| formula | symmetry | method | remark | result |
|---|---|---|---|---|
| Lu3InO | Pm-3m | ML-r2SCAN+rVV10 | - | reflectance (550 nm) 57 % |
| orthorhombic La1 Ni4 Sn1 | Cmmm | ML-r2SCAN | - | reflectance (650 nm) 62 % |
| a-Sn19.1Ge9.9Zn6.4O64.5 | - | ML-r2SCAN+rVV10 | a learned potential made the glass | mean coordination of the cations 5.3 |
| tetragonal As1 Ir1 La1 | I41md | ML-r2SCAN | - | Young's modulus 101 GPa |
| hexagonal Ag1 As1 Ca1 | P-62m | ML-r2SCAN | - | permittivity at 633 nm (ε2) 7 |
| triclinic Ca4 F16 Mn1 Pd3 | P-1 | ML-PBE0 | - | predicted least direct gap 3.5 eV |
| rhombohedral As8 Ba3 Ga6 In4 Te2 | R-3m | ML-r2SCAN+rVV10 | - | vibrational free energy (1000 K) -465 meV/atom |
| trigonal Ge1 Se2 Y3 | P-3m1 | ML-r2SCAN+rVV10 | - | reflectance (450 nm) 31 % |
| Yb2VAg2Cl11 | Pbca | ML-r2SCAN | - | predicted least direct gap slope with log volume 0.5 eV |
| Y2RhPt3Ge4 | P-4m2 | ML-r2SCAN | - | resistivity times mean free path 15 ×10⁻¹⁶ Ω m² |
| rhombohedral In1 Nb1 Ni2 O6 | R3 | ML-r2SCAN+U shifted to the HSE06 gap | - | onset of direct absorption at 1 per μm 4.3 eV |
| Ir3Co3H2 | P21 | ML-r2SCAN | - | density 15 g/cm³ |
| cubic Cu6 S8 Se2 Sn2 W1 | F-43m | ML-r2SCAN and r2SCAN+rVV10 | - | birefringence 0.01 |
| trigonal Al1 Si1 V3 Y1 | P-3m1 | ML-r2SCAN | - | reflectance (550 nm) 53 % |
| tetragonal Nb21 O8 | I4/m | ML-r2SCAN | - | vibrational free energy (298 K) 12 meV/atom |
| Ba4BiPo2 | Amm2 | ML-r2SCAN+rVV10 | - | highest plasma frequency 0.9 eV |